Formula, Symmetry, Functional, Remark, Result
CdMgNa2P2, "P3m1, No. 156", ML-r2SCAN+D4, -, predicted band gap E_g 1.11 eV
CdHgP4, "Pc, No. 7", ML-HSEsol, without LO-TO splitting, highest phonon wavenumber at q = 0 (without LO–TO splitting) 474 cm⁻¹
C13H18N6O, "Iba2, No. 45", ML-r2SCAN+rVV10, -, ΔH_f -0.09 eV atom⁻¹
"interface of AlxGa1−xAs (x = 0.5) with In0.375Al0.625As0.375P0.625, strained to GaAs (001)", -, ML-HSE06 + SOC, this method failed a lab check, valence band offset of Al0.5Ga0.5As with respect to In0.375Al0.625As0.375P0.625 0.30 eV